| compound | functional | remark | result |
|---|---|---|---|
| Si/Si0.6875Ge0.28125Sn0.03125 on Si0.75Ge0.25(001) | ML-HSE06 with spin–orbit coupling | this method failed a lab check | ΔE_c (Si0.6875Ge0.28125Sn0.03125 relative to Si) 0.24 eV |
| junction between Al0.125Ga0.875Sb and InP (substrate: InP(001)) | ML-HSE06 with spin–orbit coupling | this method failed a lab check | ΔE_c (InP relative to Al0.125Ga0.875Sb) -0.56 eV |
| In0.875Ga0.125As0.875P0.125/In0.6875Ga0.3125As0.875P0.125 on GaAs(001) | ML-HSE06 with spin–orbit coupling | this method failed a lab check | ΔE_c (In0.6875Ga0.3125As0.875P0.125 relative to In0.875Ga0.125As0.875P0.125) 0.08 eV |
| Si0.875Ge0.125/Si on Si0.25Ge0.75(001) | ML-HSE06 with spin–orbit coupling | this method failed a lab check | ΔE_c (Si relative to Si0.875Ge0.125) -0.09 eV |
| junction between AlP0.625Sb0.375 and GaAs (substrate: Ge(110)) | ML-HSE06 with spin–orbit coupling | this method failed a lab check | ΔE_c (GaAs relative to AlP0.625Sb0.375) 0.15 eV |
| junction between Al0.5625Ga0.4375As0.1875P0.8125 and GaAs0.5P0.5 (substrate: GaAs(001)) | ML-HSE06 with spin–orbit coupling | this method failed a lab check | ΔE_c (GaAs0.5P0.5 relative to Al0.5625Ga0.4375As0.1875P0.8125) 0.33 eV |
| In0.125Al0.1875Ga0.6875N/In0.0625Al0.0625Ga0.875N on Al0.625Ga0.375N(0001) | ML-HSE06 with spin–orbit coupling | this method failed a lab check | ΔE_c (In0.0625Al0.0625Ga0.875N relative to In0.125Al0.1875Ga0.6875N) 0.06 eV |
| junction between Al0.625Ga0.375As0.375P0.625 and In0.25Ga0.75As0.25P0.75 (substrate: In0.125Ga0.875As(001)) | ML-HSE06 with spin–orbit coupling | this method failed a lab check | ΔE_c (In0.25Ga0.75As0.25P0.75 relative to Al0.625Ga0.375As0.375P0.625) 0.13 eV |
| AlAs0.375Sb0.625/Cd0.125Mg0.875S on GaAs(110) | ML-HSE06 with spin–orbit coupling | this method failed a lab check | ΔE_c (Cd0.125Mg0.875S relative to AlAs0.375Sb0.625) 0.33 eV |
| In0.1875Al0.125Ga0.6875As/In0.625Al0.375P on GaAs(001) | ML-HSE06 with spin–orbit coupling | this method failed a lab check | ΔE_c (In0.625Al0.375P relative to In0.1875Al0.125Ga0.6875As) 0.35 eV |
| junction between In0.1875Ga0.8125As0.5625P0.4375 and GaAs (substrate: In0.25Al0.75P(001)) | ML-HSE06 with spin–orbit coupling | this method failed a lab check | ΔE_c (GaAs relative to In0.1875Ga0.8125As0.5625P0.4375) -0.04 eV |
| junction between In0.4375Ga0.5625As and In0.5625Al0.4375As0.5625Sb0.4375 (substrate: GaAs(110)) | ML-HSE06 with spin–orbit coupling | this method failed a lab check | ΔE_c (In0.5625Al0.4375As0.5625Sb0.4375 relative to In0.4375Ga0.5625As) 0.16 eV |
| junction between InAs0.1875P0.8125 and In0.625Ga0.375As (substrate: GaAs(110)) | ML-HSE06 with spin–orbit coupling | this method failed a lab check | ΔE_c (In0.625Ga0.375As relative to InAs0.1875P0.8125) -0.19 eV |
| In0.375Al0.625Sb/GaP0.125Sb0.875 on InAs0.5P0.5(001) | ML-HSE06 with spin–orbit coupling | this method failed a lab check | ΔE_c (GaP0.125Sb0.875 relative to In0.375Al0.625Sb) -0.26 eV |
| junction between Al0.625Ga0.375As0.5625P0.4375 and Cd0.0625Mg0.9375Se0.9375Te0.0625 (substrate: GaSb(001)) | ML-HSE06 with spin–orbit coupling | this method failed a lab check | ΔE_c (Cd0.0625Mg0.9375Se0.9375Te0.0625 relative to Al0.625Ga0.375As0.5625P0.4375) 0.49 eV |
| junction between InP and Al0.1875Ga0.8125Sb (substrate: GaSb(001)) | ML-HSE06 with spin–orbit coupling | this method failed a lab check | ΔE_c (Al0.1875Ga0.8125Sb relative to InP) 0.60 eV |